Estimated by a model fitted to DFT

We ran estimated HSE06 hybrid DFT on Te on O's site next to interstitial K in HfO2 (Pca21) and found that its binding energy (positive if they attract) (Te_O(+4) + K_i(+1) → Te_O–K_i(+5)) is -0.29 eV.
When Cd interstitial migration in θ-Al2O3 (#12) (net charge 0) is calculated with ML-estimated r2SCAN meta-GGA, the migration barrier is 0.6 eV.
When a Sr dopant on a Si site paired with a Zr dopant on a Si site in alpha-quartz SiO2 (#154) is calculated with ML-estimated HSE06 hybrid DFT (remark: shallow levels aren't counted), the transition level above valence band (-1/-2) is 3.59 eV.
We ran estimated r2SCAN meta-GGA on Si interstitial migration in bixbyite In2O3 (#206) (doubly positive) and found that its migration barrier is 1.63 eV.
When As on Si's site next to interstitial Mn in 4H-SiC (P63mc) is calculated with surrogate HSE06 hybrid DFT (remark: shallow levels aren't counted), the transition level below conduction band (+3/+2) is 2.7 eV.
When C on O's site next to Fe on Zr's site in monoclinic ZrO2 (P21/c) is calculated with ML-HSE06 hybrid DFT, the binding energy (positive if they attract) (Fermi level at mid-gap) is 2.58 eV.
We ran ML-HSE06 hybrid DFT on an As dopant on a Be site paired with a La dopant on a Be site in wurtzite BeO (#186) and found that its binding energy (positive if they attract) (between neutral defects) is 3.71 eV.
We ran estimated HSE06 hybrid DFT on Cu at an interstitial site paired with N at an interstitial site in monoclinic Ga2O3 (remark: shallow levels aren't counted) and found that its transition level above valence band (+1/0) is 2.41 eV.
We ran ML-predicted r2SCAN meta-GGA on As migration by the interstitial mechanism in TiO2 (I41/amd) (anatase, charge +3) and found that its migration barrier is 1.38 eV.
When Co interstitial migration in zinc blende GaAs (#216) (doubly positive) is calculated with ML-estimated HSE06 hybrid DFT, the migration barrier is 0.56 eV.
When As on N's site next to Ti on Si's site in beta-Si3N4 (P63/m) is calculated with estimated HSE06 hybrid DFT, the binding energy (positive if they attract) (As_N(+2) + Ti_Si(0) → As_N–Ti_Si(+2)) is 0.97 eV.
When a Mn dopant on an Al site paired with Ni at an interstitial site in 2H-AlN is calculated with surrogate HSE06 hybrid DFT, the binding energy (positive if they attract) (Fermi level at mid-gap) is 1.13 eV.
We ran estimated HSE06 hybrid DFT on a substitutional P dopant paired with Na at an interstitial site in diamond cubic Si and found that its binding energy (positive if they attract) (P_Si(+1) + Na_i(+1) → P_Si–Na_i(+2)) is -0.54 eV.
We ran surrogate HSE06 hybrid DFT on a Si dopant on an Al site paired with Cu at an interstitial site in rhombohedral perovskite LaAlO3 and found that its binding energy (positive if they attract) (Si_Al(+1) + Cu_i(-1) → Si_Al–Cu_i(0)) is 0.54 eV.
We ran ML-HSE06 hybrid DFT on a Ge dopant on an In site paired with a Ta dopant on an In site in zinc blende InP (remark: shallow levels aren't counted) and found that its transition level above valence band (+2/+1) is 0.91 eV.
We ran ML-HSE06 hybrid DFT on a vacancy of Y next to interstitial vanadium (V, which isn't a vacancy) in cubic Y2O3 (Ia-3) and found that its binding energy (positive if they attract) (v_Y(-3) + vanadium_i(+3) → v_Y–vanadium_i(0)) is 4.67 eV.